Surrogate-model predictions for possibly hypothetical materials (not first-principles results):

La$_{8}$Zn$_{3}$Pd$_{18}$Au$_{10}$ (R-3m) by ML-DFT (r2SCAN) -> interband imaginary permittivity ε″ at 1.25 eV 28.1
RhMg$_{3}$Ga$_{2}$ (Pmc2$_{1}$) by ML-DFT (r2SCAN) -> interband imaginary permittivity ε″ at 1.25 eV 32.1
LaSc$_{7}$Ga$_{2}$Bi (C2/m) by ML-DFT (r2SCAN) -> interband imaginary permittivity ε″ at 1.25 eV 28.4
La2HfO2 (I4/mmm) by ML-DFT (r2SCAN) -> interband imaginary permittivity ε″ at 1.25 eV 17.0
Sc$_{2}$CuZn$_{6}$ (Cmmm) by ML-DFT (r2SCAN) -> interband imaginary permittivity ε″ at 1.25 eV 30.8
ThCu3Pd21Rh15 (Immm) by ML-DFT (r2SCAN) -> interband imaginary permittivity ε″ at 1.25 eV 48.2
Sc$_{2}$CuN (Cmcm) by ML-DFT (r2SCAN) -> interband imaginary permittivity ε″ at 1.25 eV 15.1
Zr$_{4}$GaAlC$_{2}$ (P-6m2) by ML-DFT (r2SCAN) -> interband imaginary permittivity ε″ at 1.25 eV 21.0
BaPdZn2Ga (Imm2) by ML-DFT (r2SCAN) -> interband imaginary permittivity ε″ at 1.25 eV 33.3
Zr2Sc2Ti2Co3Si8Rh3 (P4/mmm) by ML-DFT (r2SCAN) -> interband imaginary permittivity ε″ at 1.25 eV 26.8
Ni$_{5}$CuZn$_{6}$ (Cmmm) by ML-DFT (r2SCAN) -> interband imaginary permittivity ε″ at 1.25 eV 18.9
MgPd3Ga2 (P4/mmm) by ML-DFT (r2SCAN) -> interband imaginary permittivity ε″ at 1.25 eV 9.3
CaW$_{2}$Si$_{6}$ (C222) by ML-DFT (r2SCAN) -> interband imaginary permittivity ε″ at 1.25 eV 9.7
NbMo$_{2}$ (P-3m1) by ML-DFT (r2SCAN) -> interband imaginary permittivity ε″ at 1.25 eV 35.4
Mg$_{3}$RuPd$_{2}$Ga$_{3}$ (P-62m) by ML-DFT (r2SCAN) -> interband imaginary permittivity ε″ at 1.25 eV 31.9
Ru$_{2}$AgB (R3m) by ML-DFT (r2SCAN) -> interband imaginary permittivity ε″ at 1.25 eV 37.4
TiAuZn$_{2}$ (F-43m) by ML-DFT (r2SCAN) -> interband imaginary permittivity ε″ at 1.25 eV 29.6
V$_{5}$Mn$_{4}$Ru (P4/mmm) by ML-DFT (r2SCAN) -> interband imaginary permittivity ε″ at 1.25 eV 27.0
ZnGaFe2Ru2Rh2 (F222) by ML-DFT (r2SCAN) -> interband imaginary permittivity ε″ at 1.25 eV 35.4
GdCo$_{14}$Ag$_{7}$B$_{7}$ (P31m) by ML-DFT (r2SCAN) -> interband imaginary permittivity ε″ at 1.25 eV 31.0
In$_{7}$Si$_{3}$Bi$_{2}$ (P2/m) by ML-DFT (r2SCAN) -> interband imaginary permittivity ε″ at 1.25 eV 51.4
NiAgAl4 (P1) by ML-DFT (r2SCAN) -> interband imaginary permittivity ε″ at 1.25 eV 40.1
Zr2InFe2Ir6Pt2 (P4/nmm) by ML-DFT (r2SCAN) -> interband imaginary permittivity ε″ at 1.25 eV 37.0
YScZnGa (F-43m) by ML-DFT (r2SCAN) -> interband imaginary permittivity ε″ at 1.25 eV 24.6